amorphous (Ta$_{2}$O$_{5}$)$_{0.638}$(Al$_{2}$O$_{3}$)$_{0.267}$(ZrO$_{2}$)$_{0.095}$
functional: ML-r2SCAN+rVV10
remark: a learned potential made the glass
mass density: 6.58 g/cm³

amorphous Ag$_{21}$Ga$_{8}$Se$_{71}$ (at.%)
functional: ML-r2SCAN+rVV10
remark: a learned potential made the glass
mass density: 5.55 g/cm³

amorphous Zr40Ge36Hf24 oxide
functional: ML-r2SCAN+rVV10
remark: a learned potential made the glass
mass density: 5.95 g/cm³

amorphous Fe41Cu31Al28 oxynitride with 16% N
functional: ML-r2SCAN+rVV10
remark: a learned potential made the glass
mass density: 4.66 g/cm³

amorphous Ni$_{75}$Zn$_{25}$
functional: ML-r2SCAN
remark: a learned potential made the glass
mass density: 8.80 g/cm³

amorphous Si$_{0.49}$Al$_{0.3}$B$_{0.21}$O$_{0.75}$N$_{0.66}$
functional: ML-r2SCAN+rVV10
remark: a learned potential made the glass
mass density: 2.71 g/cm³

amorphous (HfO$_{2}$)$_{0.798}$(Lu$_{2}$O$_{3}$)$_{0.124}$(TiO$_{2}$)$_{0.079}$
functional: ML-r2SCAN+rVV10
remark: a learned potential made the glass
mass density: 9.10 g/cm³

amorphous Al$_{2}$O$_{3}$–La$_{2}$O$_{3}$ (91 mol% Al$_{2}$O$_{3}$, 9 mol% La$_{2}$O$_{3}$)
functional: ML-r2SCAN+rVV10
remark: a learned potential made the glass
mass density: 3.56 g/cm³

amorphous La$_{0.87}$Sr$_{0.07}$Mg$_{0.06}$O$_{1.31}$N$_{0.08}$
functional: ML-r2SCAN+rVV10
remark: a learned potential made the glass
mass density: 5.95 g/cm³

amorphous Zr43In16As7Te34
functional: ML-r2SCAN+rVV10
remark: a learned potential made the glass
mass density: 6.35 g/cm³

amorphous Sb$_{11}$Te$_{60}$Se$_{29}$ (at.%)
functional: ML-r2SCAN+rVV10
remark: a learned potential made the glass
mass density: 5.50 g/cm³

amorphous (Al$_{2}$O$_{3}$)$_{0.459}$(BaO)$_{0.301}$(SiO$_{2}$)$_{0.195}$(B$_{2}$O$_{3}$)$_{0.045}$
functional: ML-r2SCAN+rVV10
remark: a learned potential made the glass
mass density: 3.45 g/cm³

amorphous Sr$_{0.94}$P$_{0.06}$O$_{0.44}$N$_{0.44}$
functional: ML-r2SCAN+rVV10
remark: a learned potential made the glass
mass density: 4.16 g/cm³

amorphous Si38S30Se32
functional: ML-r2SCAN+rVV10
remark: a learned potential made the glass
mass density: 2.58 g/cm³

amorphous Sr51Bi49 oxide
functional: ML-r2SCAN+rVV10
remark: a learned potential made the glass
mass density: 6.39 g/cm³

amorphous (SiO$_{2}$)$_{0.652}$(GeO$_{2}$)$_{0.243}$(Al$_{2}$O$_{3}$)$_{0.105}$
functional: ML-r2SCAN+rVV10
remark: a learned potential made the glass
mass density: 2.64 g/cm³

amorphous (In$_{2}$O$_{3}$)$_{0.587}$(ZnO)$_{0.286}$(WO$_{3}$)$_{0.127}$
functional: ML-r2SCAN+rVV10
remark: a learned potential made the glass
mass density: 6.81 g/cm³

amorphous (SiO$_{2}$)$_{0.749}$(ZrO$_{2}$)$_{0.133}$(SrO)$_{0.092}$(Al$_{2}$O$_{3}$)$_{0.026}$
functional: ML-r2SCAN+rVV10
remark: a learned potential made the glass
mass density: 2.85 g/cm³

amorphous (Nb$_{2}$O$_{5}$)$_{0.282}$(TiO$_{2}$)$_{0.474}$(SiO$_{2}$)$_{0.244}$
functional: ML-r2SCAN+rVV10
remark: a learned potential made the glass
mass density: 3.80 g/cm³

amorphous Sb$_{28}$S$_{72}$ (at.%)
functional: ML-r2SCAN+rVV10
remark: a learned potential made the glass
mass density: 3.51 g/cm³

amorphous (La$_{2}$O$_{3}$)$_{0.942}$(HfO$_{2}$)$_{0.058}$
functional: ML-r2SCAN+rVV10
remark: a learned potential made the glass
mass density: 6.30 g/cm³

amorphous Sb15Y38Ag47
functional: ML-r2SCAN+rVV10
remark: a learned potential made the glass
mass density: 7.08 g/cm³

amorphous (In$_{2}$O$_{3}$)$_{0.389}$(SiO$_{2}$)$_{0.222}$(HfO$_{2}$)$_{0.222}$(WO$_{3}$)$_{0.167}$
functional: ML-r2SCAN+rVV10
remark: a learned potential made the glass
mass density: 6.62 g/cm³

amorphous (ZnO)$_{0.702}$(GeO$_{2}$)$_{0.234}$(In$_{2}$O$_{3}$)$_{0.064}$
functional: ML-r2SCAN+rVV10
remark: a learned potential made the glass
mass density: 5.46 g/cm³

amorphous W61Cu31Al8
functional: ML-r2SCAN
remark: a learned potential made the glass
mass density: 15.16 g/cm³

amorphous (ZrO$_{2}$)$_{0.66}$(MgO)$_{0.34}$
functional: ML-r2SCAN+rVV10
remark: a learned potential made the glass
mass density: 4.87 g/cm³

amorphous Sn$_{10}$Ge$_{16}$Sb$_{48}$Te$_{26}$ (at.%)
functional: ML-r2SCAN+rVV10
remark: a learned potential made the glass
mass density: 6.02 g/cm³

amorphous (In$_{2}$O$_{3}$)$_{0.282}$(SnO$_{2}$)$_{0.462}$(WO$_{3}$)$_{0.256}$
functional: ML-r2SCAN+rVV10
remark: a learned potential made the glass
mass density: 6.79 g/cm³

amorphous Si63Ge20Al17 oxide
functional: ML-r2SCAN+rVV10
remark: a learned potential made the glass
mass density: 2.60 g/cm³

amorphous GeO$_{2}$–HfO$_{2}$ (59 mol% GeO$_{2}$, 41 mol% HfO$_{2}$)
functional: ML-r2SCAN+rVV10
remark: a learned potential made the glass
mass density: 6.08 g/cm³

amorphous Si$_{0.51}$Al$_{0.49}$O$_{1.11}$N$_{0.43}$
functional: ML-r2SCAN+rVV10
remark: a learned potential made the glass
mass density: 2.86 g/cm³

amorphous Al44Si20Hf19Ti17 oxide
functional: ML-r2SCAN+rVV10
remark: a learned potential made the glass
mass density: 4.47 g/cm³